1. half-Heusler lithium zinc nitride (100) with an α-Pt₂Si (101) overlayer: ML-r²SCAN+rVV10 (remark: this method failed a lab check) work of separation W_sep 2.12 J m-2